Estimates for ideal, clean interfaces

Task: estimate the surrogate r²SCAN+rVV10 result for a cubic Rh(111)/monoclinic In$_{2}$Ge$_{2}$O$_{7}$(010) junction (remark: this method failed a lab check: work of separation).
Answer: work of separation 1.61 J/m2

Q: What does surrogate r²SCAN+rVV10 give for I4/mmm OsAl2(110) on F-43m GaAs(110)?
A: The work of separation is 1.74 J/m2.

Task: estimate the surrogate r²SCAN+rVV10 result for a TaN(10-11) (P-6m2)/hexagonal PtSn(10-10) junction.
Answer: work of separation 2.62 J/m2

Task: estimate the surrogate r²SCAN+rVV10 result for I4/mcm Ta2Si(211) on I4/mcm Fe2B(101).
Answer: work of separation 4.34 J/m2

Task: estimate the surrogate r²SCAN+rVV10 result for a monoclinic GeS$_{2}$(001)/hexagonal CaIn$_{2}$P$_{2}$(0001) junction.
Answer: work of separation 0.54 J/m2

Task: estimate the surrogate r²SCAN+rVV10 result for a monoclinic BaO$_{2}$H$_{2}$(001)/rhombohedral RbTmS$_{2}$(0001) junction.
Answer: work of separation 0.66 J/m2

Q: What does surrogate r²SCAN+rVV10 give for I-42d ZnSnP2(100) on Fm-3m CeO2(110)?
A: The work of separation is 0.73 J/m2.

Task: estimate the surrogate r²SCAN+rVV10 result for a cubic HgPo(110)/cubic BeS(110) junction (remark: this method failed a lab check: work of separation).
Answer: work of separation 0.3 J/m2

Q: What does surrogate r²SCAN+rVV10 give for Ti$_{2}$N(110) covered by Ni(111) (remark: this method has passed no lab check, and failed one on pairs that react)?
A: The work of separation is 3.87 J/m2.

Q: What does surrogate r²SCAN+rVV10 give for a hexagonal TaGe$_{2}$(0001)/orthorhombic CrB(010) junction?
A: The work of separation is 4.47 J/m2.

Task: estimate the surrogate r²SCAN+rVV10 result for a hexagonal Co(0001)/hexagonal CdS(0001)A junction (remark: this method failed a lab check: work of separation).
Answer: work of separation 1.73 J/m2

Q: What does surrogate r²SCAN+rVV10 give for a cubic La(111)/rhombohedral Sb$_{2}$TeSe$_{2}$(0001) junction (remark: this method failed a lab check: work of separation)?
A: The work of separation is 1.93 J/m2.

Task: estimate the surrogate r²SCAN+rVV10 result for a cubic Ta(110)/tetragonal ZnSiAs$_{2}$(110) junction (remark: this method failed a lab check: work of separation).
Answer: work of separation 2.85 J/m2

Task: estimate the surrogate r²SCAN+rVV10 result for a cubic Au(110)/orthorhombic InS(010) junction (remark: this method failed a lab check: work of separation).
Answer: work of separation 1.3 J/m2

Q: What does surrogate r²SCAN+rVV10 give for a monoclinic As$_{2}$Se$_{3}$(010)/orthorhombic InS(010) junction?
A: The work of separation is 0.27 J/m2.

Q: What does surrogate r²SCAN+rVV10 give for a trigonal AgScSe$_{2}$(0001)/tetragonal SrMoO$_{4}$(112) junction?
A: The work of separation is 0.52 J/m2.